Learned estimates of DFT results (not simulated directly)

Calculations on Mo3W4Mg4 (C2/m, #12) with ML-r2SCAN yield an AU of 0.69.
Calculations on Pd4Y5P6 (P-1, #2) with ML-r2SCAN yield an AU of 0.32.
With ML-r2SCAN, we obtain for SnAg2Lu2 (P4/mbm, #127) an AU of 0.55.
Calculations on CuRuHf2 (P4/mmm, #123) with ML-r2SCAN yield an AU of 0.162.
Calculations on Zn2HoSi2 (P-31m, #162) with ML-r2SCAN yield an AU of 1.46.
With ML-r2SCAN, we obtain for Ir2Ca2GeSi (P1, #1) an AU of 0.92.
With ML-r²SCAN+rVV10, we obtain for AlGaLi2S4 (I-4, #82) an AU of 1.06.
With ML-r2SCAN, we obtain for Bi4Cu8Cs (I4/m, #87) an AU of 1.38.
Calculations on La4SiAl (C2/m) with ML-r2SCAN yield an AU of 1.04.
Calculations on AgNiMg4 (P4/mcc, #124) with ML-r2SCAN yield an AU of 1.11.
With ML-r²SCAN+rVV10, we obtain for La4B2SeO (Imma) an AU of 0.73.
Calculations on SnBa4GeC2 (P-6m2, #187) with ML-r2SCAN yield an AU of 1.59.
Calculations on Ac3LaS6 (P21/m, #11) with ML-r2SCAN yield an AU of 0.31.
Calculations on Pt2CuZn3 (P-3m1, #164) with ML-r2SCAN yield an AU of 11.2.
Calculations on Co4AgSi12 (Im-3, #204) with ML-r2SCAN yield an AU of 0.259.
With ML-r2SCAN, we obtain for Ca11La (P31m, #157) an AU of 2.11.
With ML-r2SCAN, we obtain for ordered Te1.5Se1.5Ni (R-3, #148) an AU of 0.224.
With ML-r²SCAN+U, we obtain for V4MnZnO12 (P1, #1) an AU of 0.94.
Calculations on K3AsO2C4N4 (P-1, #2) with ML-r2SCAN yield an AU of 1.45.
With ML-r2SCAN, we obtain for In3Pt2RhSc3 (P-62m, #189) an AU of 0.81.
With ML-r²SCAN+rVV10, we obtain for C20H20Br2CoN4O10 (P-1) an AU of 5.1.
Calculations on BaNi2In9 (P6/mmm) with ML-r2SCAN yield an AU of 0.83.
With ML-r2SCAN, we obtain for Ca2MnGe3Ir4O9 (Cmcm) an AU of 1.79.
Calculations on In2UBr6 (Pca21) with ML-r²SCAN+U yield an AU of 0.77.
Calculations on IrFeMg6 (P4/mmm, #123) with ML-r2SCAN yield an AU of 2.19.
Calculations on Mg3GeO5 (Cmcm) with ML-r2SCAN yield an AU of 0.62.
With ML-r2SCAN, we obtain for Bi2Ti2ZrSc (I4mm, #107) an AU of 1.46.
Calculations on Ba2Cr3Ni5Sn9 (Pmm2) with ML-r2SCAN yield an AU of 0.190.
With ML-r2SCAN, we obtain for Ni2Co2Fe2CdZn (P4/mmm, #123) an AU of 2.25.
With ML-r2SCAN, we obtain for Y2LaSr8P2 (Pc, #7) an AU of 0.84.
Calculations on Sc4Rh5Ga (P4/mmm) with ML-r2SCAN yield an AU of 0.054.
Calculations on CaSrH2Cl2 (P4mm, #99) with ML-r2SCAN yield an AU of 0.217.